Estimates for ideal, clean interfaces

| compound | method | remark | W_sep [J m-2] |
|---|---|---|---|
| Pnma Ca2Si(011)/F-43m LiAlGe(110) junction | ML-r²SCAN+rVV10 | - | 1.09 |
| R3m NiS(11-20) on Pm-3m HfRu(110) | ML-r²SCAN+rVV10 | - | 3.05 |
| P4/mmm MnPt(110)/C2/c CaGa4O7(100) junction | ML-r²SCAN+rVV10 | this method failed a lab check: work of separation | 1.95 |
| P42/mnm Ti2N(110)/R-3 CaPtF6(01-12) junction | ML-r²SCAN+rVV10 | this method failed a lab check: work of separation | 5.78 |
| Pnma Fe3C(110)/Fm-3m PbSe(100) junction | ML-r²SCAN+rVV10 | this method failed a lab check: work of separation | 1.51 |
| P6/mmm ThNi2(0001) on P-6m2 TaN(10-10) | ML-r²SCAN+rVV10 | - | 2.9 |
| La(111)–anti-anatase-type Mo2N(001) interface | ML-r²SCAN+rVV10 | this method has passed no lab check, and failed one on pairs that react | 2.75 |
| Fm-3m CaS(100)/P-3m1 AgScSe2(10-10) junction | ML-r²SCAN+rVV10 | - | 0.53 |
| Fm-3m Al(111)/Fm-3m Cs2PtCl6(100) junction | ML-r²SCAN+rVV10 | this method failed a lab check: work of separation | 0.21 |
| Pm-3m TmIn3(110)/I4/mcm V5Si3(110) junction | ML-r²SCAN+rVV10 | - | 2.76 |
| Ag(001)–Al-terminated γ-LiAlO2-type LiAlO2(101) interface | ML-r²SCAN+rVV10 | this method failed a lab check: a work of adhesion's change between two substrates | 0.89 |
| K(110)–rock salt-type LiF(110) interface | ML-r²SCAN+rVV10 | this method failed a lab check: a work of adhesion's change between two substrates | 0.32 |
| Pm-3m Cu3Au(111)/P63/mmc WB2(0001) junction | ML-r²SCAN+rVV10 | - | 4.01 |
| P63/mmc Co(10-10) on R-3m NaN3(11-20) | ML-r²SCAN+rVV10 | this method failed a lab check: work of separation | 0.85 |
| P4/mcc NbTe4(100)/P4/mbm V3B2(100) junction | ML-r²SCAN+rVV10 | - | 2.35 |
| P63/mmc PtSb(10-10)/I-42d CuGaSe2(101) junction | ML-r²SCAN+rVV10 | this method failed a lab check: work of separation | 0.63 |
| P-6m2 MoP(0001) on Pm-3m FeNi3(111) | ML-r²SCAN+rVV10 | - | 4.86 |
| Pm-3m TmTl(110) on Fm-3m Na2O(110) | ML-r²SCAN+rVV10 | this method failed a lab check: work of separation | 1.94 |
| Pm-3m HoTl(100)/Pnma Ir2Si(010) junction | ML-r²SCAN+rVV10 | - | 4.04 |
| P6/mmm NbAu2(10-10) on I-42d CuInSe2(101) | ML-r²SCAN+rVV10 | this method failed a lab check: work of separation | 2.27 |
| I4/mmm In(101)/R-3 MgTiO3(0001) junction | ML-r²SCAN+rVV10 | this method failed a lab check: work of separation | 0.63 |
| P-6m2 MoP(0001) on R-3c IrF3(01-12) | ML-r²SCAN+rVV10 | this method failed a lab check: work of separation | 3.01 |
| Fm-3m HfC(100)/Cmcm CaTi2O4(001) junction | ML-r²SCAN+rVV10 | - | 1.28 |
| P63/mmc RhTe(10-11) on Im-3m Nb(100) | ML-r²SCAN+rVV10 | - | 4 |